This document contains no calculations or measurements, only machine-learned estimates of what each named method would give. Some random noise has been added.

For the 1NN complex of one vanadium atom in an interstitial position with the Ti_Ge substitutional defect in germanium (remark: all defects neutral), we find the estimated HSE06 pairwise binding energy to be about 1.64 eV.
With exchange and correlation described by estimated HSE06, the pair binding energy (neutral charge states, negative if unbound) for one Cl atom in an interstitial position and one Y atom in place of a host Ge atom on neighbouring sites in Ge (Fd-3m) is 2.2 eV.
Result for a complex of the Sc_i defect and Cu at a site normally held by Si at nearest-neighbour separation in SiGe, ordered as zinc blende (the real alloy is random), estimated HSE06 level, binding energy (neutral pair relative to its separate neutral parts, positive if bound): about 2.7 eV.
With the estimated HSE06 functional, the interstitial binding energy (relative to the existing neutral cluster and a distant neutral interstitial, positive if bound) for a vacancy decorated with two Sn on adjacent substitutional sites in Si (Fd-3m) with an extra Na atom between lattice sites attached works out to 1.73 eV.
The defect-pair binding energy obtained with estimated HSE06 for Au occupying one Si site and the H-on-Si substitution side by side in SiGe (remark: all defects neutral) is 0.9 eV.
Based on estimated HSE06, the interstitial binding energy (relative to the existing neutral cluster and a distant neutral interstitial, positive if bound) for a monovacancy with four Mg substituted in its first shell in silicon after capturing the N interstitial is estimated at about 3.3 eV.
Our estimated HSE06 estimate of the pairing energy (isolated neutral defects minus neutral pair, positive if bound) for a defect pair in SiGe with substitutional La on the Ge site next to a single P atom replacing Si is about 2.3 eV.
According to estimated HSE06, the defect-pair binding energy (all species neutral, positive for attraction) for the Cr_Ge substitutional defect and the Cu_i defect in adjacent positions in the SiGe, ordered as zinc blende (the real alloy is random) lattice equals about 2.22 eV.
Applied to SiGe containing S on the Si sublattice and F substituting for Si as nearest neighbours, estimated HSE06 gives the association energy (energy released on pairing, with all species neutral) as 1.6 eV.
The interstitial binding energy (relative to the existing neutral cluster and a distant neutral interstitial, positive if bound) that estimated HSE06 assigns to an interstitial vanadium atom trapped by a vacancy with four Ge on neighbouring lattice sites in Si is 2.9 eV.
Note that the estimated HSE06 trap binding energy (last interstitial only, all species neutral, positive if trapped) for one Na atom in an interstitial position trapped by a vacancy decorated with two In on adjacent substitutional sites in silicon is 1.6 eV.
The estimated HSE06 data give the binding energy of the added interstitial for the defect in Si made by adding one Nb atom in an interstitial position to a vacancy whose nearest neighbours include three Ge (remark: all defects neutral) as 2.6 eV.
With exchange and correlation described by estimated HSE06, the incremental interstitial binding energy for Zr at an interstitial site held at a dopant-vacancy complex of composition GaV in Si (Fd-3m) (remark: all defects neutral) is about 3.4 eV.
